Machine-learning estimates, not calculations

cubic Laves phase HfMo2(110) grown on cubic ZrRu(110) was studied in ML-predicted r²SCAN+rVV10, where its ideal work of separation equals 4.2 J m-2. cubic TiCoSb(110) grown on CaFe2O4-type SrY2O4(001) was studied in ML-predicted r²SCAN+rVV10, where its ideal work of separation equals 1.5 J m-2. cubic Laves phase YRh2(110) grown on hexagonal MoS2(0001) was studied in ML-predicted r²SCAN+rVV10 (remark: this method failed a lab check: work of separation), where its ideal work of separation equals 1.7 J m-2. Within ML-predicted r²SCAN+rVV10, hexagonal AlN(10-10) grown on cubic GeTe(100) is found to have an ideal work of separation of 1.1 J m-2. Im-3m Ta(100) on C2/m TiO(20-1) was studied in ML-predicted r²SCAN+rVV10, where its ideal work of separation equals 2.9 J m-2. L21 Co2FeGa(100) grown on rutile-type RuO2(110) was studied in ML-predicted r²SCAN+rVV10, where its ideal work of separation equals 3.7 J m-2. Within ML-predicted r²SCAN+rVV10, Pd(111) on Si-ended CoSi(111) (FeSi structure) (remark: this method has passed no lab check, and failed one on pairs that react) is found to have an ideal work of separation of 4 J m-2. Within ML-predicted r²SCAN+rVV10, orthorhombic ZrPtGe(001) grown on α-Ta(110) is found to have an ideal work of separation of 4.1 J m-2. Within ML-predicted r²SCAN+rVV10, R-3m LiCoO2(0001) on R-3m KLaTe2(0001) is found to have an ideal work of separation of 0.9 J m-2. Within ML-predicted r²SCAN+rVV10, cubic YZn(100) grown on cubic CsCl(100) (remark: this method failed a lab check: work of separation) is found to have an ideal work of separation of 0.7 J m-2. Within ML-predicted r²SCAN+rVV10, MAX-phase Ti2GaN(0001) grown on β-Li3Sb(110) (remark: this method failed a lab check: work of separation) is found to have an ideal work of separation of 2.2 J m-2. Within ML-predicted r²SCAN+rVV10, CuZn(110) on a Zr-terminated CaZrO3(010) substrate (remark: this method failed a lab check: a work of adhesion's change between two substrates) is found to have an ideal work of separation of 1.1 J m-2. Within ML-predicted r²SCAN+rVV10, orthorhombic perovskite SrRuO3(010) grown on antifluorite Na2O(110) (remark: this method failed a lab check: work of separation) is found to have an ideal work of separation of 1.8 J m-2. Within ML-predicted r²SCAN+rVV10, CrB-type NiB(010) grown on tetragonal CdSnAs2(110) (remark: this method failed a lab check: work of separation) is found to have an ideal work of separation of 1.3 J m-2. Within ML-predicted r²SCAN+rVV10, body-centered cubic Li(110) grown on cubic ThN(110) is found to have an ideal work of separation of 1.5 J m-2. Within ML-predicted r²SCAN+rVV10, β-ThCl4(100) grown on rhombohedral Cs2O(0001) is found to have an ideal work of separation of 0.3 J m-2. hexagonal TiSe(10-10) grown on orthorhombic IrSi(101) was studied in ML-predicted r²SCAN+rVV10, where its ideal work of separation equals 1.7 J m-2. Pm-3m HoRh(100) on I-42m Zr3GeO8(001) was studied in ML-predicted r²SCAN+rVV10 (remark: this method failed a lab check: work of separation), where its ideal work of separation equals 3.1 J m-2. Within ML-predicted r²SCAN+rVV10, cubic ScNiSb(110) grown on monoclinic BiSe2(100) is found to have an ideal work of separation of 2.2 J m-2. Within ML-predicted r²SCAN+rVV10, monoclinic ZrTe3(001) grown on H-phase Ti2AlN(0001) is found to have an ideal work of separation of 2.4 J m-2. Within ML-predicted r²SCAN+rVV10, cubic Ir(100) grown on tetragonal Cu2CdSiTe4(001) (remark: this method failed a lab check: work of separation) is found to have an ideal work of separation of 2.7 J m-2. orthorhombic Sb2Se3(100) grown on cubic K2O(111) was studied in ML-predicted r²SCAN+rVV10, where its ideal work of separation equals 0.3 J m-2. Within ML-predicted r²SCAN+rVV10, rhombohedral NdAlO3(10-14) grown on tetragonal HgCdTe2(112) [zincblende (110)] is found to have an ideal work of separation of 0.5 J m-2. Within ML-predicted r²SCAN+rVV10, hexagonal NbN(10-11) grown on cubic YMg(110) is found to have an ideal work of separation of 2.8 J m-2.